crystal	space group	theory	shear elastic modulus [GPa]
Hf12MgIn5N7	P21/c	ML-r2SCAN meta-GGA	90
YZrFe2Ir2	Imm2	ML-r2SCAN meta-GGA	68
Sc4Hf3Zr	C2/m	ML-r2SCAN meta-GGA	42.2
HfSi2P4	P63/mmc	ML-r2SCAN meta-GGA	27.5